These calculated values have been blurred a little, so none is exact

When O-site F neighboring Hf-site La in HfO2 (#29) is calculated with approximate HSE06, the E_bind for neutral defects (energy released on pairing) is 5.25 eV.